Estimates from a network trained on simulations for known or invented materials (not first-principles results)

fcc Cu(110) on monoclinic GdNbO4(010), coincidence cell 2 was studied in ML-r²SCAN+rVV10 with HSE06 band edges (remark: this method failed a lab check; 4f levels left out), where its n-type barrier height equals 0.65 eV.